Surrogate-model predictions

monoclinic HfO2 (P21/c), Mg atom occupying a Hf site next to an extra, interstitial Fe atom
functional: ML-HSE06
binding energy for all-neutral constituents: 5.26 eV

SiC (P63mc), diffusing Mg interstitials, q = +2, 4H
functional: ML-predicted HSE06
migration barrier: 2.52 eV